Machine-learning estimates, not calculations

Compound	Method	Remark	Work of separation [J/m²]
film of Ta5B6(010) on magnesium diboride (0001)	ML-predicted r²SCAN+rVV10	-	5.38
Pm-3m MgPd(111) on Fm-3m Pt(110)	ML-predicted r²SCAN+rVV10	-	4.19
I41/a CaMoO4(101) on P3121 Se(10-10)	ML-predicted r²SCAN+rVV10	-	0.35
film of Bi4Se3(0001) on Rb2HgO2(101)	ML-predicted r²SCAN+rVV10	this method failed a lab check: work of separation	0.22
Fm-3m TiN(100) on R-3m KBiS2(10-14)	ML-predicted r²SCAN+rVV10	this method failed a lab check: work of separation	0.94
yttrium(0001) deposited on zinc metatitanate (10−14)	ML-predicted r²SCAN+rVV10	this method failed a lab check: a work of adhesion's change between two substrates	2.99
film of SrGeTeO6(0001) on tin niobate (001)	ML-predicted r²SCAN+rVV10	-	0.63
Cmcm ZrSi(010) on P63/mmc Mg(0001)	ML-predicted r²SCAN+rVV10	-	2
film of Zr2Ni(211) on MgCu2(110)	ML-predicted r²SCAN+rVV10	-	3.2
Fm-3m Rh2P(111) on Pnma PdSi(011)	ML-predicted r²SCAN+rVV10	-	2.69
film of palladium monosilicide (101) on CaZn2P2(0001)	ML-predicted r²SCAN+rVV10	this method failed a lab check: work of separation	1.28
film of tantalum diarsenide (20-1) on titanium aluminum carbide 312 (0001)	ML-predicted r²SCAN+rVV10	-	4
Pt3Sn(111) on TiO2(110) (brookite structure)	ML-predicted r²SCAN+rVV10	this method failed a lab check: a work of adhesion's change between two substrates	0.91
P63cm GdInO3(10-10) on F-43m ScPtSb(100)	ML-predicted r²SCAN+rVV10	-	1.86
film of titanium trialuminide (001) on silicon(100)	ML-predicted r²SCAN+rVV10	this method failed a lab check: work of separation	3.77
film of aluminum phosphide (110) on yttrium oxide (110)	ML-predicted r²SCAN+rVV10	-	2.12